Output of a DFT surrogate for real and hypothetical materials (not first-principles results)

We ran ML-r²SCAN on Ba4Ca2O9 (space group No. 4) and found that its Poisson ratio is 0.30.
We ran ML-r²SCAN on La4Ni2InSn4 (space group No. 12) and found that its Poisson ratio is 0.27.
We ran ML-r²SCAN on Sr3Cu (space group No. 223) and found that its Poisson ratio is 0.29.
We ran ML-r²SCAN on LiIrSn2 (space group No. 225) and found that its Poisson ratio is 0.38.
We ran ML-r²SCAN on Gd3RuGe2 (space group No. 62) and found that its Poisson ratio is 0.29.
We ran ML-r²SCAN on La2Sc3Ni5 (space group No. 194) and found that its Poisson ratio is 0.35.
We ran ML-r²SCAN on YNi3Sn (space group R3m) and found that its Poisson ratio is 0.34.
We ran ML-r²SCAN on Y10ZnFe3Ni4Pt3 (space group No. 11) and found that its Poisson ratio is 0.34.
We ran ML-r²SCAN on SrCu5AuP2 (space group No. 123) and found that its Poisson ratio is 0.35.
When Sr3Ir2Si4 (space group C2/m) is calculated with ML-r²SCAN, the Poisson ratio is 0.26.
When YVN4 (space group No. 191) is calculated with ML-r²SCAN, the Poisson ratio is 0.30.
When VCoP2 (space group No. 26) is calculated with ML-r²SCAN, the Poisson ratio is 0.20.